Ho(10-10) (P6<sub>3</sub>/mmc) on a Si<sub>2</sub>N<sub>2</sub>O(010) (Cmc2<sub>1</sub>) substrate by ML-r²SCAN+rVV10 with HSE06 band edges (remark: this method failed a lab check; 4f levels left out) -> electron Schottky barrier 3.13 eV
film of Ru(0001) on orthorhombic perovskite-type NaTaO<sub>3</sub>(010) by ML-r²SCAN+rVV10 with HSE06 band edges -> electron Schottky barrier 0.47 eV
Ga<sub>29</sub>Ge<sub>41</sub>Sb<sub>1</sub>Te<sub>29</sub> glass by ML-r²SCAN+D3 (remark: a learned potential made the glass) -> E<sub>form</sub> -0.15 eV per atom
non-crystalline W<sub>66</sub>Ta<sub>6</sub>B<sub>28</sub> by ML-DFT (r2SCAN) (remark: a learned potential made the glass) -> dens. 16.51 g/cm3
Zn<sub>0.6875</sub>Hg<sub>0.3125</sub>Se/CdSe, pseudomorphic on InP(001) by ML-HSE06 + spin-orbit coupling (remark: this method failed a lab check) -> CBM of the second layer relative to the first layer -0.04 eV
intermetallic Hf<sub>2</sub>CoPd (space group No. 12) by ML-r²SCAN+rVV10 -> predicted energy band gap 0.00 eV
GaHg<sub>2</sub>YBa<sub>2</sub>O<sub>7</sub> (space group No. 46) by ML-hybrid DFT (HSE06) -> predicted energy band gap 2.35 eV
In9Fe12CoIr2 (space group P-1) by ML-DFT (r2SCAN) -> formation energy 0.05 eV per atom